Estimates, from a fitted model

Columns: ML-estimated E_g [electron volts]; ML-estimated Debye temperature θ_D [K]; ML-estimated melting temperature [K]; ML-estimated formation enthalpy [eV/atom]; ML-estimated volume per atom [Å³]
Al4C13Gd3In9Zr 1.0 370 1522 -0.02 15.31
CdSe0.22S0.78 (space group Cmc21, No. 36) 2.2 210 1594 -0.77 25.6
Ti0.85Be0.15Br4 2.4 110 379 -1.26 34.2
Fe4O7Sr (space group C2/c, No. 15) 2.0 450 1780 -1.99 12.80
Sc2Hg3Se6 1.1 160 1194 -0.97 25.7
Cu2GaNbS6 1.7 280 1186 -0.76 20.5
As0.95H0.05OsS 1.3 420 1629 -0.42 16.04
ordered Mg0.25Cd0.75Se 2.3 190 1428 -0.90 27.5
Li3Al0.9Ga0.1P2 2.5 540 1441 -0.85 16.28
AlP2O9 6.6 420 650 -2.07 15.14
Sr2ZnCu2Te2O2 2.0 230 1385 -1.54 18.88
K2Sr2S3O12 7.6 340 1142 -2.34 14.29
PIrS 1.7 450 2011 -0.87 14.98
Si2.4Ge0.6N4 5.0 880 2053 -1.05 10.75
LiY4AlS8 3.0 330 1579 -2.11 21.3
Dy3SbBr6 1.7 160 1117 -1.92 32.3